Estimates, from a fitted model

# ML-estimated volume per atom [Å³]; ML-estimated formation enthalpy [eV/at.]; ML-estimated characteristic Debye temperature [K]; ML-estimated H_V [GPa]; ML-estimated thermal conductivity k [W/m·K]
Eu2CN3Cl is 16.85 -1.40 280 4.98 5.1
CsReBr3.99I0.01 is 35.7 -1.08 92.9 0.68 0.58
Ca2SO4Cl2 is 17.24 -2.55 328 1.62 2.0
potassium calcium bromide (KCaBr3) is 33.2 -2.27 176 0.332 1.0
Cs3InF6 is 22.2 -2.96 184 1.31 0.9
LiDy(CO3)2 is 10.67 -2.40 461 3.77 2.6
SmFeMo3O12 is 15.04 -2.25 347 4.87 2.2
LiGdH2S2O9 is 11.31 -2.08 400 3.15 2.0